Estimates, from a fitted model

For each compound: ML-estimated Debye temperature θ_D [K]; ML-estimated enthalpy of formation [eV/atom]; ML-estimated Vickers hardness H_V [gigapascals]; ML-estimated bulk modulus [GPa]
Na1.2K0.8Se | 246 -1.3 0.61 23.1
B2Ce2Ga | 337 -0.59 7.6 89
ISe | 116 0.02 0.43 9.6
Ge2KRe2 | 231 -0.04 5.1 69
C7Mo6 | 798 -0.20 24 355
Tl2Zn | 101 0.04 0.50 39.7
Eu3Ga4Li4 | 229 -0.42 1.9 32.0
P12Ru4Sr | 565 -0.64 11 171
Ba0.9Sr0.1Pb3 | 130 -0.47 1.0 33.9
NTeTi2 | 385 -1.3 5.5 125
Ca3Co2Se6 | 229 -1.3 2.5 49.4
Bi2Sr3 | 164 -1.0 1.2 33.6
V0.68Al0.32 | 532 -0.19 4.4 146
AgCl7Sb2 | 155 -0.9 0.56 18.5
Mn2Fe1.03Co0.97P2 | 487 -0.58 8 141
Ge2Pt2Sr (I4/mmm, #139) | 205 -0.79 4.4 106
Ga2O18Pt6Zn3 | 370 -1.1 10 183
As2Mg2Zn (P-3m1, #164) | 323 -0.61 2.8 55
Im-3m Ta0.96Zr0.04 | 259 -0.03 1.6 195
As2Ba2.99Y0.01 | 174 -1.2 1.7 33.6
Si0.95Ge0.05O2 | 568 -3.1 11 43.5
Sc0.6Y0.4Al3 (Pm-3m, #221) | 540 -0.48 1.8 84
Lu2OsSn8 | 215 -0.37 2.8 78
CaGeS3 (Pm-3m, #221) | 337 -1.2 3.0 63
ScCrO2 | 550 -2.8 9 157
As2BaFePt | 236 -0.75 4.0 67
GaPdY | 248 -0.9 4.6 97
As7Be3Si3Tb | 381 -0.40 7.4 80
Sr2CuTe0.67W0.33O6 (I4/m, #87) | 396 -2.3 7.5 131
Fe2NdSe2 | 250 -1.0 2.8 70
Ba0.7Ce0.3In3 | 189 -0.47 1.7 43.9
Al0.168Sb0.672Ir0.9Se | 299 -0.56 9 146